At the ML-DFT-r2SCAN level, TaNi2Ga on top of AlGaN2(10-10) shows a γ_int of 1.5 J/m2. According to ML-DFT-r2SCAN, 52.5ZrO2-25Ta2O5-22.5GeO2 glass (mol%) (remark: a learned potential made the glass) has a static dielectric constant of 18. At the ML-r²SCAN+rVV10 level, Os(0001) on SrO(001) (rock salt structure) (remark: this method failed a lab check) shows an interface separation energy of 1.0 J/m2. At the ML model of the study of a defect (r²SCAN, against HSE06's band edges) level, Se in an interstitial position in sodium metaborate (space group R-3m) (remark: further charges may be stable) shows a ΔHf of the defect at EF = E_VBM + Eg/2 in its most favorable growth limit of 3.9 eV. According to ML-DFT-HSE06, LaLu15Zr16O56 (space group C2) has an ε_inf of 4.0. According to ML-r²SCAN and r²SCAN+rVV10, germanium monoselenide (space group P6_3/mmc) has a static εr of 28. According to ML-r²SCAN+rVV10 with HSE06 band edges, the Ti2CCl2–1L GaSe interface (remark: this method failed a lab check) has an n-type Schottky barrier of 1.4 eV. According to ML-DFT-r2SCAN, glassy Ta77Ni15Si8 (remark: a learned potential made the glass; the modulus is about 15% above a fully relaxed glass's) has an E-modulus of 155 GPa. According to ML-r²SCAN+rVV10, Pd(NS3)2 (space group C2/c) has a shear modulus of elasticity of 8 GPa. According to ML-DFT-r2SCAN, Sn on 3C-SiC(001) has a γ_int of 1.6 J/m2. According to an ML model of a dielectric-dependent hybrid with spin–orbit coupling, La0.5Y0.5Ga0.25Sc0.75O3/YInO3, strained to Y0.5Bi0.5GaO3 (001) (remark: this method failed a lab check) has a band offset CBM(YInO3) − CBM(La0.5Y0.5Ga0.25Sc0.75O3) of -1.5 eV. At the ML-r²SCAN+rVV10 level, Mg4Hg15GeAs14 (space group C2) shows a shear modulus of elasticity of 17 GPa.